Surrogate-model predictions for materials that may not exist (not first-principles results):

Task: estimate the ML-HSE06+SOC result for AlAs0.375Sb0.625/In0.375Al0.625As on GaAs(110) (remark: this method failed a lab check).
Answer: ΔEv (first layer relative to the second layer) 0.57 eV

Q: What does ML-r2SCAN and r2SCAN+rVV10 give for Rb2CaYbSb2 (P-4m2)?
A: The clamped-ion dielectric permittivity ε(∞) is 5.74.

Q: What does ML-r²SCAN give for Rh3Cu2Zn3 (P-62m, no. 189)?
A: The plasma energy ħω_p is 4.22 eV.

Task: estimate the ML-r²SCAN result for La5Rh (Amm2, no. 38).
Answer: estimated bandgap 0.00 eV

Q: What does ML-r²SCAN give for the amorphous ZrO2–crystalline NbTc interface, with 4.5 O/nm² at the interface (remark: a learned potential made the glass; this method failed a lab check)?
A: The effective work function (EWF) is 4.04 eV.

Q: What does ML-r2SCAN+rVV10 give for amorphous Zr35Hf32La19Mg14 oxide (remark: a learned potential made the glass)?
A: The mass density (ρ) is 6.73 g cm⁻³.

Q: What does ML-r2SCAN+rVV10 give for CrC7O5NHF2 (P-1, no. 2)?
A: The ΔHf is -0.78 eV/atom.

Q: What does ML-r2SCAN+rVV10 with HSE06 band edges give for Cu2CdSnTe4(101) [I-42m] on IrP3(100) [Im-3]?
A: The ΔEv (film relative to the substrate) is -0.71 eV.

Task: estimate the ML-r²SCAN result for the (10-14) facet of Zr4ScCo3P4 (R3m, no. 160).
Answer: surface formation energy 1.90 J m-2

Task: estimate the ML-HSE06+SOC result for the AlGaAs (62.5% Al)/ZnSeTe (12.5% Te) heterojunction, (001) orientation, at the in-plane lattice constant of InP (remark: this method failed a lab check).
Answer: ΔEc (second layer relative to the first layer) -0.23 eV

Task: estimate the ML-r2SCAN+rVV10 with HSE06 band edges result for the TiC(100) [Fm-3m]/ZrO2(110) [Pca21] contact (remark: this method failed a lab check).
Answer: electron injection barrier 2.32 eV

Task: estimate the ML-r²SCAN result for MgCu6Al6 (Immm, no. 71).
Answer: shear modulus of elasticity 67 GPa